{"formula": "MgNi2Sb4", "sg": "Cmcm", "xc": "ML-r2SCAN+rVV10", "ε2 at 1 eV excluding the intraband (Drude) term": 33.2}
{"formula": "La5HfZn2Rh7Au9", "sg": "P4/mmm", "xc": "ML-r2SCAN", "ε2 at 1 eV excluding the intraband (Drude) term": 30.0}
{"formula": "MgHf2Au2", "sg": "P4/mbm", "xc": "ML-r2SCAN", "ε2 at 1 eV excluding the intraband (Drude) term": 38.7}
{"formula": "Mg6AlSn", "sg": "P4/mmm", "xc": "ML-r2SCAN", "ε2 at 1 eV excluding the intraband (Drude) term": 31.9}
{"formula": "Dy2MgCo2", "sg": "Immm", "xc": "ML-r2SCAN", "ε2 at 1 eV excluding the intraband (Drude) term": 35.8}
{"formula": "Tl2Cr2AgS5", "sg": "R-3m", "xc": "ML-r2SCAN", "ε2 at 1 eV excluding the intraband (Drude) term": 2.57}
{"formula": "BaAu4Sn4", "sg": "C2/m", "xc": "ML-r2SCAN", "ε2 at 1 eV excluding the intraband (Drude) term": 41.8}
{"formula": "LaZn5Ga7", "sg": "Imm2", "xc": "ML-r2SCAN", "ε2 at 1 eV excluding the intraband (Drude) term": 89}
{"formula": "VPdRu2", "sg": "P4/mmm", "xc": "ML-r2SCAN", "ε2 at 1 eV excluding the intraband (Drude) term": 67}
{"formula": "Hf3CoCu2Ge3", "sg": "P-62m", "xc": "ML-r2SCAN", "ε2 at 1 eV excluding the intraband (Drude) term": 25.2}
{"formula": "In4GaBi", "sg": "Immm", "xc": "ML-r2SCAN", "ε2 at 1 eV excluding the intraband (Drude) term": 84}
{"formula": "SrCu2SbAs", "sg": "P4/nmm", "xc": "ML-r2SCAN", "ε2 at 1 eV excluding the intraband (Drude) term": 14.6}
{"formula": "YMg4Ni", "sg": "P-62m", "xc": "ML-r2SCAN", "ε2 at 1 eV excluding the intraband (Drude) term": 36.7}
{"formula": "Sr6Ca2Hf3WC4", "sg": "Pm", "xc": "ML-r2SCAN", "ε2 at 1 eV excluding the intraband (Drude) term": 21.0}
{"formula": "CaAu3P", "sg": "I4mm", "xc": "ML-r2SCAN", "ε2 at 1 eV excluding the intraband (Drude) term": 16.8}
{"formula": "La2RhNi3Al4", "sg": "P-4m2", "xc": "ML-r2SCAN", "ε2 at 1 eV excluding the intraband (Drude) term": 35.1}
{"formula": "Ca4ZnO", "sg": "C2/m", "xc": "ML-r2SCAN+rVV10", "ε2 at 1 eV excluding the intraband (Drude) term": 19.9}
{"formula": "SrAl8ReGe3", "sg": "P6/mmm", "xc": "ML-r2SCAN", "ε2 at 1 eV excluding the intraband (Drude) term": 23.2}
{"formula": "SrPtZnAl", "sg": "R3m", "xc": "ML-r2SCAN", "ε2 at 1 eV excluding the intraband (Drude) term": 23.6}
{"formula": "Cu3Ga2Mg2", "sg": "C2/m", "xc": "ML-r2SCAN", "ε2 at 1 eV excluding the intraband (Drude) term": 33.4}
{"formula": "Pt8Au2Sn", "sg": "P4/mbm", "xc": "ML-r2SCAN", "ε2 at 1 eV excluding the intraband (Drude) term": 54.7}
{"formula": "NiFe2In3", "sg": "P4/mmm", "xc": "ML-r2SCAN", "ε2 at 1 eV excluding the intraband (Drude) term": 32.2}
{"formula": "La2SnGe2", "sg": "C2/m", "xc": "ML-r2SCAN", "ε2 at 1 eV excluding the intraband (Drude) term": 30.6}
{"formula": "Sr2Pt3SnGe4", "sg": "P-4m2", "xc": "ML-r2SCAN", "ε2 at 1 eV excluding the intraband (Drude) term": 28.3}
{"formula": "Mg4ScGa", "sg": "F-43m", "xc": "ML-r2SCAN", "ε2 at 1 eV excluding the intraband (Drude) term": 53.5}
{"formula": "Ra2Sc2Si2O", "sg": "I4/mmm", "xc": "ML-r2SCAN+rVV10", "ε2 at 1 eV excluding the intraband (Drude) term": 12.5}
{"formula": "MnRhZn2", "sg": "Fm-3m", "xc": "ML-r2SCAN", "ε2 at 1 eV excluding the intraband (Drude) term": 19.2}
{"formula": "HfTi2InC", "sg": "P4/mmm", "xc": "ML-r2SCAN", "ε2 at 1 eV excluding the intraband (Drude) term": 18.6}
{"formula": "TlAlSe", "sg": "C2/m", "xc": "ML-r2SCAN+rVV10", "ε2 at 1 eV excluding the intraband (Drude) term": 3.23}
{"formula": "WLa2Al8", "sg": "C2/m", "xc": "ML-r2SCAN", "ε2 at 1 eV excluding the intraband (Drude) term": 41.1}
{"formula": "ScCu2Si2", "sg": "P4/nmm", "xc": "ML-r2SCAN", "ε2 at 1 eV excluding the intraband (Drude) term": 23.8}
{"formula": "CeIrSb", "sg": "Pnma", "xc": "ML-r2SCAN", "ε2 at 1 eV excluding the intraband (Drude) term": 23.4}